Estimates, from a fitted model

# ML-estimated fundamental band gap [eV]; ML-estimated thermal conductivity κ [W m⁻¹ K⁻¹]; ML-estimated atomic volume [Å³/atom]; ML-estimated Debye temperature Θ_D [K]
Cd$_{0.95}$Eu$_{1.05}$GeSe$_{4}$ | 2.23 1.04 27.2 192
Sb$_{0.06}$Te$_{0.94}$ (R$\bar{3}$m) | 0.35 2.58 33.3 150
AsRb3Se11Tb2 | 1.72 0.58 29.6 174
Ge0.99Si0.01P | 0.98 14.0 20.9 304
Na$_{2}$Ag$_{4}$O$_{3}$ | 1.85 1.44 15.92 206
SnSiS$_{3}$ | 2.56 1.71 24.0 225
Cl9H3Mn2Tl2 | 4.48 0.65 23.5 166
K$_{2}$Rb$_{2}$Sb$_{2}$Te$_{7}$ | 1.00 0.57 40.0 121
Al$_{0.08}$Ga$_{1.92}$O$_{3}$ | 5.04 8.4 10.43 564
Tl$_{3}$AlN$_{2}$ | 0.82 3.63 19.25 170
NaGaS$_{2}$ | 3.55 3.50 22.3 265
Ca$_{2}$ZnO$_{3}$ | 4.74 3.93 12.84 523
ScTePSe1.85S0.15 | 1.13 1.55 26.0 198
RbCrAg2S3 | 1.22 0.407 23.3 179
Ho$_{3}$TaBi$_{3}$SbO$_{13}$ | 3.04 0.85 14.46 321
Cu$_{2}$ZnSn$_{0.8}$Ge$_{0.2}$S$_{4}$ | 1.58 3.64 19.76 316